Estimated by a model fitted to DFT

| Compound | Functional | Remark | Result |
|---|---|---|---|
| LiPd (0001) deposited on CrB4 (001) | surrogate r2SCAN+rVV10 | - | work of separation (WoS) 3.43 J m-2 |
| Ta2N (0001) deposited on MgAu (110) | surrogate r2SCAN+rVV10 | - | work of separation (WoS) 3.18 J m-2 |
| CaAg (010) deposited on TbMg (100) | surrogate r2SCAN+rVV10 | - | work of separation (WoS) 1.49 J m-2 |
| Pd3Sn (100) deposited on Co2AlSi2 (01-11) | surrogate r2SCAN+rVV10 | - | work of separation (WoS) 3.61 J m-2 |
| Mo2B (211) deposited on V3B4 (001) | surrogate r2SCAN+rVV10 | - | work of separation (WoS) 5.16 J m-2 |
| Al(111) on OsB2(210) (ruthenium diboride structure) | surrogate r2SCAN+rVV10 | this method has passed no lab check, and failed one on pairs that react | interfacial cleavage energy 2.62 J m-2 |
| V3Sn (100) deposited on MgAl2O4 (100) | surrogate r2SCAN+rVV10 | this method failed a lab check: work of separation | work of separation (WoS) 2.19 J m-2 |
| Tc (10-10) deposited on HoS (100) | surrogate r2SCAN+rVV10 | - | work of separation (WoS) 2.42 J m-2 |
| Fm-3m ScB12(110) on R-3c InF3(10-14) | surrogate r2SCAN+rVV10 | this method failed a lab check: work of separation | work of separation (WoS) 3.11 J m-2 |
| Mo2B (001) deposited on Dy (10-10) | surrogate r2SCAN+rVV10 | - | work of separation (WoS) 3.68 J m-2 |
| LaPd3 (111) deposited on Mg2GeO4 (111) | surrogate r2SCAN+rVV10 | this method failed a lab check: work of separation | work of separation (WoS) 2.35 J m-2 |
| Pd3Te2 (010) deposited on Ti5Se4 (110) | surrogate r2SCAN+rVV10 | - | work of separation (WoS) 1.43 J m-2 |
| Pm-3m MgPd(110) on Pnma BaSi2O5(100) | surrogate r2SCAN+rVV10 | this method failed a lab check: work of separation | work of separation (WoS) 0.72 J m-2 |
| Os (0001)/ZrN (001) stack | surrogate r2SCAN+rVV10 | this method has passed no lab check, and failed one on pairs that react | interfacial cleavage energy 3.22 J m-2 |
| Hf5Te4 (110) deposited on CdP2 (100) | surrogate r2SCAN+rVV10 | this method failed a lab check: work of separation | work of separation (WoS) 0.78 J m-2 |
| AgCuS (010) deposited on CaS (100) | surrogate r2SCAN+rVV10 | - | work of separation (WoS) 0.38 J m-2 |